These calculated values have been blurred a little, so none is exact

Q: What does approximate HSE06 give for N on the O sublattice as a nearest neighbour of a single Li interstitial in monoclinic HfO2 (remark: N_O–Li_i(+6) may not be converged; N_O–Li_i(+5) may not be converged)?
A: The +6/+5 level relative to the VBM is 0.46 eV.